# Surrogate-model predictions for materials that may not exist (not calculations)

formula	space group	theory	remark	result
SrMg4FeCoBO9	P-1	ML-r2SCAN+U	without LO-TO splitting	highest optical phonon frequency at Γ 971 1/cm
PbPuCl6	R-3	ML-r2SCAN+U+rVV10	-	valence-band hole effective mass 2.00 m0
AuSn4(001)/niobium gallium carbide (0001) interface, fit 2	-	ML-r2SCAN+rVV10	this method failed a lab check	work per unit area to separate the interface into two free surfaces 3.23 J m⁻²
Ti5Te4 on Ge(001)	-	ML-r2SCAN with HSE06 band edges	this method failed a lab check	Ec − EF at the interface 0.58 eV
Sc(0001) on ZrSiO4(100) (zircon structure)	-	ML-r2SCAN+rVV10	this method failed a lab check	reversible work per unit area to separate the interface into two free surfaces 1.82 J m⁻²
largely disordered IrLu/a-ZrO2 interface	-	ML-r2SCAN	a learned potential made the glass; this method failed a lab check	gate electrode EWF 3.59 eV
amorphous GeAsSeS (atomic ratio Ge:As:Se:S = 18:38:14:30)	-	ML-r2SCAN with HSE06's shift	a learned potential made the glass; this method failed a lab check	predicted Tauc-plot optical bandgap 1.48 eV
nickel ditelluride (0001)/bismuth telluride (0001)	-	ML-r2SCAN+rVV10 with HSE06 band edges	this method failed a lab check	Ec − EF at the interface -0.55 eV
In0.6875Ga0.3125As/In0.75Al0.25As on GaAs(001)	-	ML-HSE06+SOC	this method failed a lab check	band offset CBM(In0.75Al0.25As) − CBM(In0.6875Ga0.3125As) 0.29 eV
magnesium(0001)/RbLuO2(0001), fit 3	-	ML-r2SCAN+rVV10 with HSE06 band edges	this method failed a lab check	Ec − EF at the interface 4.46 eV
monoclinic InKSSe2Ti	C2/m, #12	ML-r2SCAN+rVV10	-	valence-band hole effective mass 0.74 m0
orthorhombic ordered Ge0.2Sn0.8Te	Immm, #71	ML-r2SCAN+rVV10	-	bulk modulus B 48.9 GPa
orthorhombic AlCu2Ga6	Fmmm, #69	ML-r2SCAN	-	predicted electronic band gap 0.00 eV
orthorhombic BaCuLa2O8	Cmc21, #36	ML-r2SCAN	-	bulk modulus B 84 GPa
largely disordered MgRu/a-ZrO2 interface	-	ML-r2SCAN	a learned potential made the glass; this method failed a lab check	gate electrode EWF 3.69 eV
amorphous Nb84Na16 oxynitride with 46% N	-	ML-r2SCAN+rVV10	a learned potential made the glass	Young's modulus E 106 GPa